Values estimated by a neural network for known or invented materials (not first-principles results):

We ran ML-r2SCAN+U+rVV10 on the (-111) surface of Ti5In2Ga2Fe5O22 (P1) and found that its ionization energy is 5.10 eV. We ran ML-r2SCAN+rVV10 on a Mg2TeSe(110) slab (#122) and found that its ionization energy is 6.20 eV. We ran ML-r2SCAN meta-GGA on the (01-18) surface of Be4SeS3 (R3m) and found that its ionization energy is 6.30 eV. We ran ML-r2SCAN+rVV10 on a Ba14Sc14B2Se35S3(131) slab (#12) and found that its ionization energy is 4.89 eV.